GdAg2O4 (C2/c)
functional: ML-DFT-r2SCAN
mh*: 7.4 m_e

C16H8F3SeS3 (P-1)
functional: ML-r2SCAN+rVV10
electron effective mass: 3.3 m_e

CuTiTaS4 (Imma), neutral S monovacancy, S-rich
functional: ML-r2SCAN+rVV10
formation energy E_f: 3.18 eV

amorphous Nb0.8Hf0.2O2.4 on Si
functional: ML-r2SCAN with hybrid band edges
remark: a learned potential made the glass; this method failed a lab check
conduction-band offset ΔEc (Nb0.8Hf0.2O2.4 relative to Si): 0.28 eV

BaZnAsF (P4/nmm), Ba-site Dy
functional: ML-r2SCAN with HSE06 band edges
remark: further charges may be stable; 4f levels left out
charge-state transition level (+/0) referenced to the VBM: 1.04 eV

Al2O3–B2O3–ZrO2 glass (48.1 mol% Al2O3, 37 mol% B2O3, 14.8 mol% ZrO2)
functional: ML-r2SCAN+rVV10
remark: a learned potential made the glass
ΔEf: -2.98 eV/atom

Ga0.875Al0.125As–AlP0.3125As0.6875 heterointerface, (001) orientation, at the in-plane lattice constant of GaP0.375Sb0.625
functional: ML-HSE06 + SOC
remark: this method failed a lab check
hole barrier from Al0.125Ga0.875As into AlAs0.6875P0.3125: 0.56 eV

V3Sb (100)/Pb2O3 (100)
functional: ML-r2SCAN+rVV10 with HSE06 band edges
remark: this method failed a lab check
n-SBH: 0.31 eV

monolayer PtTe2 on Sb(01-12)
functional: ML-r2SCAN+rVV10
work of separation without relaxation: 0.41 J m-2

Pd5ZnOs2 (I4/mmm)
functional: ML-DFT-r2SCAN
ħω_p: 4.37 eV

La2NiRhGe4 (Amm2)
functional: ML-DFT-r2SCAN
shear modulus G: 47.6 GPa

LaIn0.5Sc0.5O3–NaSbO3 heterointerface, (001) orientation, at the in-plane lattice constant of Ba0.5Sr0.5TiO3
functional: an ML model of a dielectric-dependent hybrid + SOC
remark: this method failed a lab check
hole barrier from LaSc0.5In0.5O3 into NaSbO3: 0.67 eV

Sc3ThVCN4 (C2/m), (001) surface plane
functional: ML-DFT-r2SCAN
surface energy per unit area: 1.25 J m-2

Rb3Ti8N12 (P-3m1), (0001) surface
functional: ML-DFT-r2SCAN
WF: 1.92 eV

TiO2–Ta2O5–Lu2O3 glass (83.7 mol% TiO2, 13.4 mol% Ta2O5, 2.9 mol% Lu2O3)
functional: ML-r2SCAN+rVV10
remark: a learned potential made the glass
modulus of elasticity in tension: 113 GPa

AuSn (10-11) with a Te (10-10) overlayer
functional: ML-r2SCAN+rVV10
remark: this method failed a lab check
ideal work of separation (W_sep): 0.94 J m-2

CoSbS (P213), (100) surface, from the bulk band edges
functional: ML-DFT-HSE06
ionization potential: 5.44 eV

Y3Ni4B4Co3 (I4/mmm), (001) surface plane
functional: ML-DFT-r2SCAN
WF: 2.94 eV

BaCoN (Pnma)
functional: ML-DFT-r2SCAN
predicted band-gap energy: 0.12 eV

NiBe3Cd4Sn8P16 (I-4)
functional: ML-DFT-r2SCAN
shear modulus G: 37.0 GPa

h-BN monolayer contacted by CoSi2 (110)
functional: ML-r2SCAN+rVV10
work of separation without relaxation: 0.32 J m-2

Bi(0001) on YF3(010) (β-YF3 structure)
functional: ML-r2SCAN+rVV10 with HSE06 band edges
n-SBH: 3.72 eV

BeZn4Te5 (I-4), temperature: 300
functional: ML-DFT-r2SCAN
mean κ_lat at 300 K with no phonon–isotope scattering (r2SCAN phonon BTE): 16.0 W/mK

monolayer ZrS2 on Ta(111)
functional: ML-r2SCAN+rVV10 with HSE06 band edges
remark: this method failed a lab check
n-SBH: 0.61 eV